ammonium sulfate [Pnma, No. 62]
functional: ML-DFT (r2SCAN)
mean κ_lat at 300 K with no phonon–isotope scattering (r2SCAN phonon BTE): 1.83 W m-1 K-1

AlScTl2Te4 [I-4, No. 82], absolute temperature 300 K
functional: ML-r2SCAN+rVV10
lattice thermal conductivity κl in the absence of isotopic disorder: 0.308 W m-1 K-1

W5SbO20N [Cm, No. 8], absolute temperature 300 K
functional: ML-r2SCAN+U
lattice thermal conductivity κl in the absence of isotopic disorder: 4.1 W m-1 K-1

ZnMgGeO4 [Imma, No. 74]
functional: ML-DFT (r2SCAN)
mean κ_lat at 300 K with no phonon–isotope scattering (r2SCAN phonon BTE): 19.8 W m-1 K-1

VTi2O6 [C2/m, No. 12], absolute temperature 300 K
functional: ML-DFT (r2SCAN)
lattice thermal conductivity κl in the absence of isotopic disorder: 5.9 W m-1 K-1

InLa9Ge3S21 [R3, No. 146], temperature: 300
functional: ML-DFT (r2SCAN)
mean κ_lat at 300 K with no phonon–isotope scattering (r2SCAN phonon BTE): 1.31 W m-1 K-1

Mg2CuGe2O7 [C2/c], at 300 K
functional: ML-DFT (r2SCAN)
lattice thermal conductivity κl in the absence of isotopic disorder: 6.3 W m-1 K-1

TbBrO4 [I41/amd]
functional: ML-DFT (r2SCAN)
mean κ_lat at 300 K with no phonon–isotope scattering (r2SCAN phonon BTE): 4.8 W m-1 K-1

SnErNaO4 [Pbam, No. 55], absolute temperature 300 K
functional: ML-DFT (r2SCAN)
lattice thermal conductivity κl in the absence of isotopic disorder: 5.7 W m-1 K-1

RbTl2Au9Se6 [P-3m1], temperature: 300
functional: ML-r2SCAN+rVV10
mean κ_lat at 300 K with no phonon–isotope scattering (r2SCAN phonon BTE): 0.307 W m-1 K-1

MnOHCl [Pnma, No. 62], absolute temperature 300 K
functional: ML-r2SCAN+U
lattice thermal conductivity κl in the absence of isotopic disorder: 2.52 W m-1 K-1

YLa3O6 [Ia-3, No. 206], temperature: 300
functional: ML-DFT (r2SCAN)
mean κ_lat at 300 K with no phonon–isotope scattering (r2SCAN phonon BTE): 6.3 W m-1 K-1